crystal, symmetry, functional, result
Y2AuAgGa4, R3, ML-r2SCAN, elastic stiffness constant C13 54 GPa
Mn3Ag20P6, Fm-3m, ML-r2SCAN, electron spin polarisation at εF 0 %